Machine-learning estimates, not calculations

ML-predicted r2SCAN+rVV10 run on ThNi2(10-10) grown on rhombohedral GeTe(11-20) (remark: this method failed a lab check: work of separation) finished: W_sep = 3.05 J/m2
ML-predicted r2SCAN+rVV10 run on Ti8Se3(001) grown on Li2S(110) (remark: this method failed a lab check: work of separation) finished: W_sep = 0.98 J/m2
ML-predicted r2SCAN+rVV10 run on Ag(100) grown on LaCd(111) finished: W_sep = 1.91 J/m2
ML-predicted r2SCAN+rVV10 run on Pm-3m AuZn(110) on Fm-3m Cu(110) finished: W_sep = 2.92 J/m2